Estimated by a model fitted to DFT

According to ML-predicted r2SCAN+rVV10, HfSiO4 (110) (I4_1/amd) covered by NdMg2 (100) (Fd-3m) (remark: this method failed a lab check: work of separation) has a work of interfacial separation of 1.3 J/m^2.
At the ML-predicted r2SCAN+rVV10 level, Ni3S2 (01-12) (R32) covered by YIr2 (100) (Fd-3m) shows a work of interfacial separation of 3.3 J/m^2.
According to ML-predicted r2SCAN+rVV10, Ga(010) on ZrO2(101) (tetragonal zirconia structure) (remark: this method failed a lab check: a work of adhesion's change between two substrates) has a work of separation (WoS) of 0.6 J/m^2.
At the ML-predicted r2SCAN+rVV10 level, Rb2O (111) (Fm-3m) covered by TlAgTe (100) (Pnma) shows a work of interfacial separation of 0.8 J/m^2.
At the ML-predicted r2SCAN+rVV10 level, ThRh3 (111) (Pm-3m) covered by LiZn (100) (Fd-3m) shows a work of interfacial separation of 2.6 J/m^2.
According to ML-predicted r2SCAN+rVV10, SiGe (110) (F-43m) covered by RaF2 (111) (Fm-3m) has a work of interfacial separation of 1.1 J/m^2.
At the ML-predicted r2SCAN+rVV10 level, CoCr2O4 (110) (Fd-3m) covered by NaBr (110) (Fm-3m) shows a work of interfacial separation of 0.8 J/m^2.
According to ML-predicted r2SCAN+rVV10, C2/m CuAl(001) on Pm-3m HoMg(100) has a work of interfacial separation of 3.2 J/m^2.
According to ML-predicted r2SCAN+rVV10, ZrCoBi (100) (F-43m) covered by MgF2 (110) (P4_2/mnm) has a work of interfacial separation of 0.6 J/m^2.
At the ML-predicted r2SCAN+rVV10 level, La2O3 (0001) (P-3m1) covered by BiTi8O7 (010) (Cmmm) (remark: this method failed a lab check: work of separation) shows a work of interfacial separation of 1.4 J/m^2.
According to ML-predicted r2SCAN+rVV10, RbHoS2 (0001) (R-3m) covered by SrAl4O7 (110) (C2/c) has a work of interfacial separation of 0.3 J/m^2.
At the ML-predicted r2SCAN+rVV10 level, Pnnm CuSe2(001) on C2/c GdNbO4(110) (remark: this method failed a lab check: work of separation) shows a work of interfacial separation of 0.7 J/m^2.
At the ML-predicted r2SCAN+rVV10 level, FePt (001) (P4/mmm) covered by CaAg (010) (Cmcm) shows a work of interfacial separation of 2.5 J/m^2.
At the ML-predicted r2SCAN+rVV10 level, ZnAl2S4 (100) (Fd-3m) covered by YZn (100) (Pm-3m) (remark: this method failed a lab check: work of separation) shows a work of interfacial separation of 2.4 J/m^2.
According to ML-predicted r2SCAN+rVV10, LaAlO3 (110) (Pm-3m) covered by W (100) (Im-3m) (remark: this method failed a lab check: work of separation) has a work of interfacial separation of 2.4 J/m^2.
According to ML-predicted r2SCAN+rVV10, NbN (10-10) (P-6m2) covered by Ac (111) (Fm-3m) has a work of interfacial separation of 2.7 J/m^2.